Machine-learning estimates, not calculations

Within surrogate DFT-HSE06, a defect pair of Si at the Hf position and P at the O position in orthorhombic hafnium dioxide (Pca2_1) (remark: shallow levels aren't counted) is found to have an E(3+/+) - E_VBM of 2.77 eV.